# Approximate values from a learned model for known or invented materials (not first-principles results)

[ML-r2SCAN+rVV10] Al₂Zn₃CdAg₂S₈ (102) in P4̄: E_surf = 0.7 J/m^2
[ML-r2SCAN+rVV10] AgSnMnTe₂ in I4̄m2, neutral missing Te atom (v(Te)), at the Te-rich extreme: E_form = 2.1 eV
[ML-r2SCAN] IrV₄C₂ (130) in Cmcm: WF = 4.6 eV
[ML-r2SCAN] Co2HfO4 in P-3m1: shear modulus = 31 GPa
[ML-r2SCAN+rVV10] AlSb₂ (010) in Cmc2₁: valence band maximum below the vacuum level = 4.8 eV
[ML-r2SCAN] aluminum nitride (0001̄) covered by TiNi₂Ga: interface energy = 2.0 J/m^2
[ML-r2SCAN+rVV10 with HSE06 band edges] tetragonal VNi₃(001) contact on hexagonal gallium(II) sulfide (0001) (remark: this method failed a lab check): barrier height ΦBn = 0.7 eV
[ML-HSE06] URb₂F₆ in P3̄: electronic contribution to the dielectric constant = 2.3
[ML-r2SCAN] C₃₂H₃₄ in P1̄: ε∞ (r2SCAN) = 2.9
[ML-r2SCAN] Mo₆KN₉ (112̄0) in P6̄2m: E_surf = 1.6 J/m^2
[ML-r2SCAN] Fe₂WC₂ (101̄1) in P6₃/mmc: WF = 4.6 eV
[ML-r2SCAN] NiLaN₂ in P3m1: shear modulus = 52 GPa
[ML-r2SCAN] MoY₃O₆ (102̄) in P2₁/c: valence band maximum below the vacuum level = 3.5 eV
[ML-r2SCAN] Al₄Si₃O₁₂ in P1, T = 300 K: monoisotopic lattice thermal conductivity = 19 W/m·K
[ML-r2SCAN] Ce3P5O12 in P63/mmc: electron effective mass m* = 28 m₀
[ML-r2SCAN+rVV10] CsNaTiS3 in C2/c, (001) surface: E_surf = 0.4 J/m^2